Estimated by a model fitted to DFT

Ta interstitial [+3] in HfSiO4 (zircon-type) was studied in ML-predicted r2SCAN, where its migration barrier equals 0.61 eV.